To the reader: each result here is what a machine-learned model estimates the named functional would give, not a calculation or measurement. Some random noise has been added.

Property: neutral-pair binding energy; system: Ge with a single Hf interstitial sitting right next to Te on the Ge sublattice; ML-HSE06 value: 0.8 eV.
For a cluster of one B substituted next to a vacancy in silicon after capturing O at an interstitial site, the trap binding energy (last interstitial only, all species neutral, positive if trapped) at the ML-HSE06 level of theory is 2.6 eV.
The ML-r2SCAN functional places the segregation energy per atom (most stable interface position minus a position inside the semiconductor) for an extra Cr atom between lattice sites at the interface between Mo3Ge and Ge(001) (remark: an idealized interface) at about -3.1 eV.
The ML-r2SCAN prediction for the segregation energy (final minus initial energy as the dopant leaves the semiconductor interior for the best interface site) of an extra Zr atom between lattice sites at the junction of HfGe2 and Ge(001) (remark: an idealized interface) is about -2.3 eV.
The ML-r2SCAN value of the segregation energy (best interface site versus semiconductor bulk, negative values favour pile-up) for Be at a site normally held by Si placed at the ZrAg (relaxed from COD 1509569)-on-Si(001) interface (remark: an idealized interface) is -1.8 eV.
ML-r2SCAN | an interface holding P at an areal density of 4.4 nm^-2 between Al(001) and orthorhombic perovskite-type LaScO3(100) (remark: not checked against measurements) | relaxed work of adhesion | 1.1 J/m2
Question: For an overlayer of Al(111) on tetragonal zirconia-type HfO2(101) with 4.5e14 atoms/cm² of P at the buried interface (remark: not checked against measurements), what is the interfacial work of separation in ML-r2SCAN? Answer: 1.1 J/m².
If you need the defect-pair binding energy (all species neutral, positive for attraction) for the 1NN complex of a single Sb atom replacing S with substitutional vanadium on the W site in bulk 2H-WS2, ML-HSE06 gives about 0.16 eV.
Here the incremental binding energy (separate cluster and interstitial minus the combined complex, all neutral) for one H atom in an interstitial position held at a vacancy with four Sb on neighbouring lattice sites in Si (Fd-3m) is given by ML-HSE06 as 1.2 eV.
With ML-r2SCAN, the interface segregation energy (lowest-energy interface site minus semiconductor bulk site) for the Sc interstitial placed at the amorphous Hf2La2O7-on-Si(001) interface (remark: an idealized interface; a learned potential made the glass) is about -2.6 eV.
